Values estimated by a neural network (not calculations).

When MgNbInC [P-3m1, #164] is calculated with ML-DFT-r2SCAN, the interband ε2 (2 eV) is 17.8.
When LaZrMo4 [F-43m, #216] is calculated with ML-DFT-r2SCAN, the interband ε2 (2 eV) is 33.8.
We ran ML-DFT-r2SCAN on LaRuSiNb [P4/nmm, #129] and found that its interband ε2 (2 eV) is 20.1.
We ran ML-DFT-r2SCAN on SrCaAu3 [Cmcm, #63] and found that its interband ε2 (2 eV) is 10.5.
We ran ML-DFT-r2SCAN on Ta4Si2MoRh2 [I4/mmm, #139] and found that its interband ε2 (2 eV) is 28.1.
When HfCu2Ir [Pmmn] is calculated with ML-DFT-r2SCAN, the interband ε2 (2 eV) is 21.6.
We ran ML-DFT-r2SCAN on Bi6Mn6O [Fd-3m] and found that its interband ε2 (2 eV) is 20.2.
We ran ML-DFT-r2SCAN on Zn3InGa2Fe18N3 [Pbcm] and found that its interband ε2 (2 eV) is 19.5.
We ran ML-DFT-r2SCAN on Sr4Y4Ni3Sn3Au4 [P6_3mc, #186] and found that its interband ε2 (2 eV) is 17.5.
We ran ML-DFT-r2SCAN on Eu3ThGe4Ir12Rh4 [P3m1, #156] and found that its interband ε2 (2 eV) is 25.9.
We ran ML-r2SCAN+rVV10 on CuBi3 [C222, #21] and found that its interband ε2 (2 eV) is 23.8.
When SrYAgZn [P4mm, #99] is calculated with ML-DFT-r2SCAN, the interband ε2 (2 eV) is 7.9.
When YSc7Si8Os4 [Pc] is calculated with ML-DFT-r2SCAN, the interband ε2 (2 eV) is 16.6.
When Y2Mg8Ta4Zn3Ru5 [Fddd] is calculated with ML-DFT-r2SCAN, the interband ε2 (2 eV) is 22.2.
We ran ML-DFT-r2SCAN on AuHo6Se3S2 [C2/m, #12] and found that its interband ε2 (2 eV) is 8.9.
When CaPd12Al3 [P4/mmm] is calculated with ML-DFT-r2SCAN, the interband ε2 (2 eV) is 24.6.
When Ba2Ca2Si2NiAu4 [Cmcm, #63] is calculated with ML-DFT-r2SCAN, the interband ε2 (2 eV) is 12.9.
When SiInSn2 [Cmcm, #63] is calculated with ML-DFT-r2SCAN, the interband ε2 (2 eV) is 30.6.
When Pd3Co2In2 [C2/m, #12] is calculated with ML-DFT-r2SCAN, the interband ε2 (2 eV) is 16.5.
When O2NiAg2 [C2/m, #12] is calculated with ML-DFT-r2SCAN, the interband ε2 (2 eV) is 7.6.
We ran ML-DFT-r2SCAN on LaScSi4SnAs3 [P1, #1] and found that its interband ε2 (2 eV) is 15.9.
We ran ML-r2SCAN+rVV10 on YSb2 [P2_1/m, #11] and found that its interband ε2 (2 eV) is 22.3.
We ran ML-DFT-r2SCAN on Sr2Zn17 [P6_3/mmc, #194] and found that its interband ε2 (2 eV) is 31.7.
When GaRh4Sn2 [R-3m] is calculated with ML-DFT-r2SCAN, the interband ε2 (2 eV) is 17.2.